# Learned estimates of DFT results for possibly hypothetical materials (not simulated directly)

Crystal; Symmetry; Case; Method; Result
PdAs2O6; Pmna; -; ML-r2SCAN+rVV10; isotope-pure κph at room temperature, averaged over directions (BTE, r2SCAN) 9.1 W/mK
magnesium gold fluoride (MgAuF6); R-3; calculated at 300 K; ML-r2SCAN+U; lattice thermal conductivity without isotope scattering 6.4 W/mK
magnesium selenide (MgSe); P6_3/mmc; -; ML-r2SCAN+rVV10; isotope-pure κph at room temperature, averaged over directions (BTE, r2SCAN) 5.9 W/mK
yttrium aluminum oxide (Y3Al5O12); Cm; temperature: 300; ML-r²SCAN; isotope-pure κph at room temperature, averaged over directions (BTE, r2SCAN) 9.4 W/mK
ZnMnTeO6; P-31c; calculated at 300 K; ML-r2SCAN+U; lattice thermal conductivity without isotope scattering 8.2 W/mK
TiMn3Si2MoO15; P2_1/c; calculated at 300 K; ML-r2SCAN+U; lattice thermal conductivity without isotope scattering 8.9 W/mK
Sr3Bi2Te6; R-3m; -; ML-r2SCAN+rVV10; isotope-pure κph at room temperature, averaged over directions (BTE, r2SCAN) 1.60 W/mK
Gd(SH)S; R-3m; -; ML-r2SCAN+rVV10; isotope-pure κph at room temperature, averaged over directions (BTE, r2SCAN) 4.8 W/mK
cobalt arsenide (CoAs2); P4_12_12; -; ML-r2SCAN+rVV10; isotope-pure κph at room temperature, averaged over directions (BTE, r2SCAN) 19.5 W/mK
rubidium radium zinc fluoride (Rb4RaZn3F12); Cm; calculated at 300 K; ML-r2SCAN+U; lattice thermal conductivity without isotope scattering 1.11 W/mK
barium tin arsenide (Ba3Sn2As4); C2/c; calculated at 300 K; ML-r2SCAN+rVV10; lattice thermal conductivity without isotope scattering 1.31 W/mK
CuTiIrSi; F-43m; temperature: 300; ML-r²SCAN; isotope-pure κph at room temperature, averaged over directions (BTE, r2SCAN) 3.6 W/mK
SbAsSe4; P2_1; -; ML-r2SCAN+rVV10; isotope-pure κph at room temperature, averaged over directions (BTE, r2SCAN) 0.81 W/mK
BaCaAlGaF10; P4mm; at 300 K; ML-r²SCAN; lattice thermal conductivity without isotope scattering 1.60 W/mK
zinc zirconium sulfide (Zn3ZrS5); C2; temperature: 300; ML-r²SCAN; isotope-pure κph at room temperature, averaged over directions (BTE, r2SCAN) 4.3 W/mK
cesium bismuth molybdenum selenide (CsBiMoSe5); P3; calculated at 300 K; ML-r²SCAN; lattice thermal conductivity without isotope scattering 0.45 W/mK
SbN5; Cm; calculated at 300 K; ML-r2SCAN+rVV10; lattice thermal conductivity without isotope scattering 2.18 W/mK
ZnCr2CoSb2O8; Pnma; calculated at 300 K; ML-r2SCAN+U; lattice thermal conductivity without isotope scattering 6.8 W/mK
magnesium zirconium oxide (Mg2ZrO4); Fd-3m; calculated at 300 K; ML-r²SCAN; lattice thermal conductivity without isotope scattering 18.7 W/mK
copper magnesium aluminum telluride (CuMgAlTe3); P2_1/c; -; ML-r2SCAN+rVV10; isotope-pure κph at room temperature, averaged over directions (BTE, r2SCAN) 2.61 W/mK
C9H10AsNO4; P-1; -; ML-r²SCAN; isotope-pure κph at room temperature, averaged over directions (BTE, r2SCAN) 1.49 W/mK
SrMgGe2N4; I-4; at 300 K; ML-r²SCAN; lattice thermal conductivity without isotope scattering 8.4 W/mK
NaRhGeSe4; Pmmn; -; ML-r²SCAN; isotope-pure κph at room temperature, averaged over directions (BTE, r2SCAN) 2.43 W/mK
SrGeWO6; P312; temperature: 300; ML-r²SCAN; isotope-pure κph at room temperature, averaged over directions (BTE, r2SCAN) 4.3 W/mK